Machine-learning estimates, not calculations

Within ML-HSE06, the Fe–Lu complex (Fe_Y–Lu_Y) in C-type Y2O3 (remark: shallow levels aren't counted) is found to have a transition level ε(-/2-) measured down from the CBM of 0.33 eV.

Within estimated HSE06, Al on Hf's site next to P on Hf's site in monoclinic HfO2 in P21/c (remark: shallow levels aren't counted) is found to have a transition level ε(0/2-) measured down from the CBM of 1.39 eV.

Within ML-predicted HSE06, B on Al's site next to Li on Al's site in theta-Al2O3 in C2/m (remark: shallow levels aren't counted) is found to have a transition level ε(0/-) measured down from the CBM of 5.37 eV.

The As–P complex (As_N–P_Si) in beta-Si3N4 was studied in ML-estimated HSE06 (remark: shallow levels aren't counted), where its transition level ε(+/-) measured down from the CBM equals 2.29 eV.

Y on B's site next to Zn on B's site in cubic BAs in F-43m was studied in surrogate HSE06 (remark: shallow levels aren't counted), where its transition level ε(+/-) measured down from the CBM equals 1.54 eV.

Within ML-HSE06, P on Ce's site next to interstitial Cu in ceria (CeO2) in Fm-3m (remark: shallow levels aren't counted) is found to have a transition level ε(4+/3+) measured down from the CBM of 3.12 eV.

The Re–Re complex (Re_Mo–Re_Mo) in 2H-MoS2 in P63/mmc, #194 was studied in ML-HSE06 (remark: shallow levels aren't counted), where its transition level ε(2+/+) measured down from the CBM equals 1.01 eV.

Within ML-predicted HSE06, the Cd–In complex (Cd_Si–In_Hf) in hafnon (HfSiO4) (remark: shallow levels aren't counted) is found to have a transition level ε(-/2-) measured down from the CBM of 5.54 eV.

Within surrogate HSE06, the Cu–Ge complex (Cu_Ga–Ge_Ga) in GaAs (remark: shallow levels aren't counted) is found to have a transition level ε(0/-) measured down from the CBM of 1.09 eV.

Within estimated HSE06, Be on La's site next to Be on La's site in hexagonal La2O3 in P-3m1 (remark: shallow levels aren't counted) is found to have a transition level ε(0/2-) measured down from the CBM of 3.85 eV.

The Ni–Co complex (Ni_Cu–Co_i) in Cu2O in Pn-3m, #224 was studied in surrogate HSE06 (remark: shallow levels aren't counted), where its transition level ε(0/-) measured down from the CBM equals 0.02 eV.

Al on Si's site next to In on C's site in 3C-SiC in F-43m was studied in ML-HSE06 (remark: shallow levels aren't counted), where its transition level ε(0/-) measured down from the CBM equals 0.58 eV.